formula & symmetry & theory & net spin moment [μB/atom] \\
\hline
La2Mn3Al & P63/mmc & ML-r²SCAN & 0.001 \\